Rough figures, taken from calculations and perturbed at random.

Note that the approximate r2SCAN upper bound on the migration barrier (within the (0 1 0) plane) for migration of the K interstitial in polar orthorhombic HfO$_2$ (Pca2$_1$, q = +1) is 1.75 eV.
Within the approximate r2SCAN+rVV10 with HSE06 band edges approximation, the electron barrier from the lower sheet into the upper for monolayer BiOCl stacked on monolayer WSeS takes the value about -1.0 eV.
Note that the approximate HSE06 top of the highest hop in which the guest moves for Ca-vacancy-assisted migration of Ca-site Mg in fluorite-type CaF$_2$ (Fm$\bar{3}$m, q = -2) is 1.40 eV.
When sample 1 of Si$_{0.5}$Ge$_{0.5}$ contacted by amorphous Ti$_{0.50}$(Si,Ge)0.50 with the Si atom at site 1 of plane 3 (adjacent to 2 Ge and 2 Si) replaced by P is treated with approximate r2SCAN (VASP, relaxed), the segregation energy from the bulk is about -0.56 eV.
Using approximate HSE06+SOC, we find that the shift of the electron barrier for the As-doped a-Ti$_{0.33}$(Si,Ge)0.67/Si$_{0.5}$Ge$_{0.5}$ contact (sample 4, dopant on Ge site 5 of the film, next to 3 Ti, 2 Ge and 1 Si) is 0.0 eV.
Question: For P for Si in plane 4 (site 2, with 4 Si as neighbours) at a contact of amorphous Co0.50Si0.50 on Si, sample 2, what is the segregation energy from the bulk in approximate r2SCAN (Ansatz, on VASP's structure)? Answer: about -0.69 eV.
Turning to In$_{0.25}$Ga$_{0.75}$N on (0001) GaN with S substitution for N at the interface (incorporated dose: 2.85x10^14 at/cm2), the approximate r2SCAN energy relative to the main interface site (in place of N, in the fourth atomic layer of GaN) amounts to 0.4 eV.
As for migration of the C interstitial in ordered zincblende Si$_{0.5}$Ge$_{0.5}$ (F$\bar{4}$3m, q = 0), the migration barrier (in all three dimensions) with approximate r2SCAN comes out at about 1.40 eV.
If approximate r2SCAN+rVV10 with HSE06 band edges is used for the orthorhombic Ag$_2$SO$_4$(011)/tetragonal Ga$_2$AsP(100) [zincblende (110)] heterojunction, the resulting conduction offset (film less substrate) is about -0.65 eV.
This section concerns Ga migration by the vacancy mechanism in TiO2 (I41/amd, anatase, on Ti's site, paired with a vacancy of Ti, charge -5) (remark: The guest and the vacancy have formal charges of one sign, so they may repel, and be kept together only by the definition), whose upper bound on the migration barrier (within the (1 0 -1) plane) in approximate r2SCAN is 2.4 eV.
For the electron barrier from the first layer into the second for ZnS0.4375Se0.5625/ZnS0.625Te0.375 on GaAs(001), the approximate HSE06+SOC value is -0.06 eV.
For C-vacancy-assisted migration of C-site N in diamond-cubic C (Fd$\bar{3}$m, q = -1, unpaired electrons: 2) (remark: If the spin changes on the way, to 0 unpaired electrons, the barrier in r2SCAN could be as low as 5.76 eV; If the spin changes on the way, to 0 unpaired electrons, the barrier in HSE06 could be as low as 6.05 eV, or lower if opposite spins part), the migration barrier (in all three dimensions) expected from approximate HSE06 is 6.78 eV.
